ML estimates for materials that may not exist (not calculations):

According to ML-r²SCAN, tetragonal In4NbTiGe2 (No. 139) has a bulk modulus of 87 GPa.

At the ML-r²SCAN level, monoclinic ordered Al0.5In0.5ZnPS (No. 13) (remark: without LO-TO splitting) shows a highest zone-center phonon of 459 cm-1.

At the ML-r2SCAN+rVV10 level, trigonal Y4Cs4SO7(11-20) surface (No. 156) shows a surface energy of 0.74 J/m2.

According to ML-RPBE, trigonal Sn2TiZr3BN(01-12) surface (No. 164) has an adsorption energy of N by RPBE of -1.36 eV.

According to ML-r²SCAN, amorphous Nb53Si47 oxide (remark: a learned potential made the glass) has a static dielectric constant of 10.0.

At the ML-r²SCAN level, amorphous Zn-Sn-Ga-O (cation ratio Zn:Sn:Ga = 60:21:19) (remark: a learned potential made the glass) shows a static dielectric constant of 13.5.

At the ML-HSE06+SOC level, the Cd0.8125Zn0.1875S/Al0.1875Ga0.8125P0.5Sb0.5 interface, strained to GaAs (001) (remark: this method failed a lab check) shows an electron barrier from the first layer into the second of 0.79 eV.

At the ML-r2SCAN+rVV10 level, amorphous Zr-Nb-O (cation ratio Zr:Nb = 74:26) (remark: a learned potential made the glass) shows a Young's modulus of 124 GPa.

According to ML-r2SCAN+rVV10, MgTa2O6 (100)/Zr2Ni (110) (remark: this method failed a lab check) has a work of separation of 2.45 J/m².

According to ML-r²SCAN, orthorhombic SnHfO4 (No. 31) (remark: without LO-TO splitting) has a highest zone-center phonon of 763 cm-1.

According to ML-r²SCAN, Co3Si on amorphous SiO2 (remark: a learned potential made the glass; this method failed a lab check) has an effective work function of 4.35 eV.

At the ML-r2SCAN+rVV10 level, the Bi (0001)/scheelite-type HfGeO4 (112) interface (remark: this method failed a lab check) shows a work of separation of 0.67 J/m².